Surrogate-model predictions

Q: What does estimated r2SCAN+rVV10 give for Ru (0001) [P6₃/mmc] on a Sr₃GeO (100) [Pnma] substrate (remark: this method failed a lab check: work of separation)?
A: The work of separation is 1.82 J/m².

Q: What does estimated r2SCAN+rVV10 give for Pbcn V2C(110) on Fm-3m TiC(100)?
A: The work of separation is 3.58 J/m².

Task: estimate the estimated r2SCAN+rVV10 result for TbMg (100) [Pm3̄m] on a ZrPtGe (001) [Pnma] substrate.
Answer: work of separation 3.24 J/m²

Q: What does estimated r2SCAN+rVV10 give for MoB (001) [I4₁/amd] on a Gd₂Ti₂O₇ (100) [Fd3̄m] substrate (remark: this method failed a lab check: work of separation)?
A: The work of separation is 1.44 J/m².